Rough figures, taken from calculations and perturbed at random

approximate HSE06 hybrid DFT gives C_{As}-Liᵢ in cubic gallium arsenide a binding energy Eb (positive means attraction) for neutral defects of 1.04 eV. approximate HSE06 hybrid DFT gives F_{O}-V_{O} in monoclinic HZO (space group Pc) (ordered alloy structure) a binding energy Eb (positive means attraction) for F_{O}⁺¹ + V_{O}⁺² -> (F_{O}–V_{O})⁺³ of -0.5 eV. approximate HSE06 hybrid DFT gives V_{Hf}-V_{O} in ferroelectric orthorhombic hafnium oxide (remark: the host may rearrange around v_Hf–v_O(+1); the host may rearrange around v_Hf–v_O(0)) a charge-state transition level (+1/0) referenced to the VBM of 1.42 eV. approximate HSE06 hybrid DFT gives Zn_{Al}-Zr_{Al} in wurtzite aluminum nitride a binding energy Eb (positive means attraction) for Fermi level at the conduction band minimum of -0.12 eV. approximate HSE06 hybrid DFT predicts that Be_{Si}-Oᵢ in 4H-silicon carbide (remark: Be_Si–O_i can rearrange into a lower defect) has a charge-state transition level (-1/-2) referenced to the VBM of 1.79 eV. approximate r2SCAN meta-GGA gives diffusion of interstitial hydrogen in α-quartz silica (1- charge state) a migration barrier Em in the [0 0 1] direction of 0.63 eV. approximate HSE06 hybrid DFT gives Be_{B}-V_{N} in h-boron nitride (space group P6₃/mmc) a binding energy Eb (positive means attraction) for neutral defects of 5.18 eV. approximate HSE06 hybrid DFT predicts that Mg_{Al}-Zr_{Al} in corundum (alumina) has a binding energy Eb (positive means attraction) for Fermi level at the valence band maximum of 0.12 eV. approximate HSE06 hybrid DFT gives Sn_{Ga}-V_{Ga} in wurtzite gallium nitride (space group P6₃mc) a charge-state transition level (+1/0) referenced to the VBM of 0.7 eV. approximate HSE06 hybrid DFT predicts that Al_{La}-N_{O} in hexagonal lanthanum oxide (space group P3̄m1) (remark: Al_La–N_O(+5) may not be converged) has a charge-state transition level (+5/+4) referenced to the VBM of 0.87 eV. approximate HSE06 hybrid DFT predicts that Al_{Zn}-V_{S} in zinc blende ZnS (space group F4̄3m) has a binding energy Eb (positive means attraction) for Al_{Zn}⁺¹ + V_{S}⁻² -> (Al_{Zn}–V_{S})⁻¹ of 0.48 eV. approximate HSE06 hybrid DFT predicts that a vacancy of Ca next to interstitial H in CaF2 (space group Fm-3m) (remark: the host may rearrange around v_Ca–H_i(+1); the host may rearrange around v_Ca(0)) has a binding energy Eb (positive means attraction) for V_{Ca}⁰ + Hᵢ⁺¹ -> (V_{Ca}–Hᵢ)⁺¹ of 1.17 eV.